Machine-learning estimates, not calculations

bixbyite indium(III) oxide [Ia-3], Ca-F pair (Ca_In–F_i) by ML-predicted HSE06 hybrid DFT -> Eb (positive = bound) for Ca_In^- + F_i^- ⇌ (Ca_In-F_i)^2- -0.02 eV
beta-gallium(III) oxide, As-Zr pair (AsO–ZrGa) by estimated HSE06 hybrid DFT (remark: shallow levels aren't counted) -> (4+/2+) transition level above the valence band 1.32 eV
HfZrO4 [Pc], Ge on Zr's site next to La on Hf's site, an ordered alloy by ML-predicted HSE06 hybrid DFT -> Eb (positive = bound) for Ge_Zr^+ + La_Hf^0 ⇌ (Ge_Zr-La_Hf)^+ 0.65 eV
α-quartz SiO2 [P3221], Br on O's site next to a vacancy of Si by ML-HSE06 hybrid DFT -> Eb (positive = bound) for Br_O^+ + V_Si^0 ⇌ (Br_O-V_Si)^+ 4.84 eV
zinc-blende Si0.5Ge0.5 [F-43m], H-Ni pair (H_Si–Ni_i), alloy in an ordered configuration by ML-predicted HSE06 hybrid DFT -> Eb (positive = bound) for p-type limit, EF = Ev 1.32 eV
monoclinic HfO2 [P21/c], Nb on Hf's site next to Ti on Hf's site by estimated HSE06 hybrid DFT -> Eb (positive = bound) for Fermi level at the host's own trapped hole's level -0.1 eV
CuAu-I ordered In0.5Ga0.5As, Al-Li pair (AlGa–LiGa), alloy in an ordered configuration by estimated HSE06 hybrid DFT -> Eb (positive = bound) for Al_Ga^0 + Li_Ga^0 ⇌ (Al_Ga-Li_Ga)^0 0.01 eV
bulk 2H-tungsten diselenide [P63/mmc], Si interstitial migration, net charge 0 by ML-estimated r2SCAN meta-GGA -> migration barrier 1.06 eV
AlN (aluminum nitride), Cd-Ni pair (Cd_Al–Ni_i) by ML-predicted HSE06 hybrid DFT (remark: shallow levels aren't counted) -> (+/0) donor level above the valence band 1.81 eV
GaN (gallium nitride), C-F pair (C_Ga–F_i) by ML-predicted HSE06 hybrid DFT (remark: shallow levels aren't counted) -> (2+/+) double donor level above the valence band 0.46 eV
GeO2 [P3121], As migration by the interstitial mechanism, α-quartz, charge +1 by surrogate r2SCAN meta-GGA -> migration barrier 0.98 eV
molybdenite (molybdenum disulphide) [P63/mmc], C-Zr pair (CS–ZrMo) by surrogate HSE06 hybrid DFT -> Eb (positive = bound) for neutral defects 0.77 eV
monoclinic zirconium dioxide, Ba-N pair (BaZr–NO) by surrogate HSE06 hybrid DFT -> Eb (positive = bound) for neutral defects 2.57 eV
Ge (germanium), substitutional S atom complexed with a substitutional vanadium atom by ML-predicted HSE06 hybrid DFT (remark: shallow levels aren't counted) -> (+/0) donor level above the valence band 0.54 eV
3C-silicon carbide [F-43m], C-vacancy-assisted migration of C-site N, triply positive by estimated HSE06 hybrid DFT -> migration barrier 4.66 eV
ZnO (zinc oxide), Ga-Li pair (Ga_Zn–Li_i) by estimated HSE06 hybrid DFT -> Eb (positive = bound) for Ga_Zn^+ + Li_i^+ ⇌ (Ga_Zn-Li_i)^2+ -0.56 eV
α-aluminum oxide, Na-Zn pair (NaAl–ZnAl) by surrogate HSE06 hybrid DFT -> Eb (positive = bound) for Na_Al^+ + Zn_Al^+ ⇌ (Na_Al-Zn_Al)^2+ 0.37 eV
zircon-type ZrSiO4, Ba-I pair (BaSi–IO) by ML-estimated HSE06 hybrid DFT (remark: shallow levels aren't counted) -> (3+/2+) triple donor level above the valence band 0.58 eV
hexagonal lanthana [P-3m1], In-P pair (InLa–PLa) by ML-estimated HSE06 hybrid DFT -> Eb (positive = bound) for In_La^2- + P_La^3- ⇌ (In_La-P_La)^5- -0.02 eV
cubic C (carbon) [Fd-3m], Bi-Cl pair (Bi_C–Cl_i) by ML-estimated HSE06 hybrid DFT (remark: shallow levels aren't counted) -> (0/−) acceptor level above the valence band 4.32 eV
zinc-blende boron arsenide [F-43m], H interstitial migration, singly negative by estimated HSE06 hybrid DFT -> migration barrier 1.11 eV
tetragonal HfSiO4 (hafnium silicate) [I41/amd], Nb-Y pair (NbSi–YHf) by ML-predicted HSE06 hybrid DFT -> Eb (positive = bound) for Nb_Si^- + Y_Hf^- ⇌ (Nb_Si-Y_Hf)^2- -0.11 eV
ZnSe (zinc selenide), Al-Hf pair (AlZn–HfZn) by ML-estimated HSE06 hybrid DFT (remark: shallow levels aren't counted) -> (3+/2+) triple donor level above the valence band 1.64 eV
Si (silicon), Mg interstitial migration, net charge 0 by ML-r2SCAN meta-GGA -> migration barrier 1.23 eV